ML-r2SCAN gives the (100) surface of CuGe3ON4 [C2/m] an ionization energy of 6.2 eV.
ML-TASK gives LaYCu2Ge2Se3S3 [P-1] a predicted bandgap energy of 1.8 eV.